Properties predicted by machine learning (not first-principles results).

We ran ML-r2SCAN+U on Ba₂Zn(PO₄)₂ (space group P1̄) and found that its single-crystal elastic constant C66 is 23.2 GPa.

We ran ML-DFT (r2SCAN) on HfTa₂Cu₆ (space group P6/mmm) and found that its transverse elastic wave velocity vt is 2.58 km/s.

We ran ML-DFT (r2SCAN) on LiLaOs₁₂ (space group Fm3̄m) and found that its B is 279 GPa.

We ran ML-DFT (r2SCAN) on Sc₆FePd₂Ru₂ (space group P6̄2m) and found that its total DOS at the Fermi energy calculated with SOC is 0.568 per eV per atom.

We ran ML-DFT (r2SCAN) on RuIr₂Zn (space group P4/mmm) and found that its plasmonic quality factor −ε1/ε2 at 633 nm is 0.38.

We ran ML-DFT (r2SCAN) on Cs₂Pd₂Cl₉F₃ (space group P2) (at a temperature of 300 K) and found that its κ_lat (c axis) is 0.49 W m⁻¹ K⁻¹.

We ran ML-r2SCAN+rVV10 on C₁₃H₁₁CuNO₆ (space group P1̄) and found that its mean sound speed is 2.47 km/s.

When Ca3Pt7Sn2 (space group R-3m) is calculated with ML-DFT (r2SCAN), the optical reflectivity R at 550 nm is 60.6 %.

When R32 Ni3Se2(10-11) on Fm-3m Co2FeAl(110) is calculated with ML-r2SCAN+rVV10, the work function difference (Ni₃Se₂ minus Co₂FeAl) is -0.22 eV.

When Ag₆Au₅Pt (space group I4mm) is calculated with ML-DFT (r2SCAN), the optical reflectivity R at 650 nm is 78.7 %.

When C20H18CoP6O10 (space group C2/c) is calculated with ML-r2SCAN+rVV10, the cohesive energy is 5.05 eV per atom.

When Sc₂₁Ga₆CoAg₃Sn (space group P4₂/mnm) is calculated with ML-DFT (r2SCAN), the optical reflectivity R at 550 nm is 51.0 %.

When AgNiScF₆ (space group P4₂nm) is calculated with ML-r2SCAN+U, the volume per atom is 13.8 Å^3/atom.

When Sr2Co(SO3)3 (space group P-1) is calculated with ML-r2SCAN+U, the B/G is 2.15.

When CoCaAs₂ (space group R3m) is calculated with ML-r2SCAN+rVV10, the single-crystal elastic constant C13 is 40 GPa.

When IrRh3Ge4 (space group Pm) is calculated with ML-DFT (r2SCAN), the bandwidth of hyperbolic dispersion is 0.262 eV.

We ran ML-DFT (r2SCAN) on WNi₃Al₂ (space group P4/mmm) and found that its T_lum (film thickness 10 nm) is 31.3 %.

When K₂Sr₃ScP₆ (space group P2₁/c) is calculated with ML-r2SCAN+SOC, the conduction-band spin splitting is 0.0 meV.

When NiC₂N₂H₄O₄ (space group P2₁/c) is calculated with ML-r2SCAN+rVV10, the estimated smallest direct gap is 2.81 eV.

We ran ML-r2SCAN+rVV10 on Ca₂ZnZrS₅ (space group Pm) and found that its vibrational free energy at 298 K is -9 meV/atom.

When SrMgAgAl (space group Amm2) is calculated with ML-DFT (r2SCAN), the interband contribution to ε2 at 0.5 eV is 64.

When Tb₇LuI₁₂ (space group R3̄) is calculated with ML-r2SCAN+rVV10, the energy separation between the two highest valence bands is 0.062 eV.

We ran ML-r2SCAN+rVV10 on In₄BrAt₃ (space group Cmm2) and found that its estimated SOC-corrected minimum direct gap is 0.84 eV.

We ran ML-hybrid DFT (HSE06) on Rb₃U₅PdSe₃O₂₄ (space group R3c) and found that its birefringence magnitude is 0.081.